| Crystal | Symmetry | Functional | ρ [g cm⁻³] |
|---|---|---|---|
| InCr₅La₂SeS₄ | Cm, No. 8 | ML-r²SCAN | 5.39 |
| BaSiAs | P4/nmm, No. 129 | ML-r2SCAN+rVV10 | 4.59 |
| Ti4Nb7VCl8O6F4 | P4/mmm | ML-r2SCAN+D4 | 4.25 |
| Ti₂Mg₃Hf₃Se₁₃ | P2₁/c, No. 14 | ML-r2SCAN+rVV10 | 5.82 |